# Estimates from a network trained on simulations (not calculations)

Calculations on a K(110) coating on Sr-terminated SrHfO3(010) (orthorhombic perovskite structure) with ML-r2SCAN+rVV10 (remark: this method failed a lab check) yield a work of separation W_sep of 0.41 J m⁻².
With ML-r2SCAN+rVV10, we obtain for an AgMg(110) coating on HfSi(111) (FeB structure) (remark: this method failed a lab check) a work of separation W_sep of 2.07 J m⁻².
Calculations on a Nb(110) coating on N-terminated TaN(0001) (tungsten carbide structure) with ML-r2SCAN+rVV10 (remark: this method failed a lab check) yield a work of separation W_sep of 6.29 J m⁻².
Calculations on a CoAl(110) coating on Zr-terminated Zr2SnC(0001) (211 MAX structure) with ML-r2SCAN+rVV10 (remark: this method failed a lab check) yield a work of separation W_sep of 4.26 J m⁻².
Calculations on a Co(0001) coating on Zr-terminated ZrB2(0001) (aluminium diboride structure) with ML-r2SCAN+rVV10 (remark: this method failed a lab check) yield a work of separation W_sep of 4.75 J m⁻².
Calculations on a Re(0001) coating on BeAl2O4(101) (olivine structure) with ML-r2SCAN+rVV10 (remark: this method failed a lab check) yield a work of separation W_sep of 1.49 J m⁻².
With ML-r2SCAN+rVV10, we obtain for V(110) on Ta2O5(110) (B-type pentoxide structure) (remark: this method failed a lab check) a work of separation W_sep of 2.48 J m⁻².
With ML-r2SCAN+rVV10, we obtain for a V(110) coating on MoSi2(110) (molybdenum disilicide structure) (remark: this method failed a lab check) a work of separation W_sep of 4.99 J m⁻².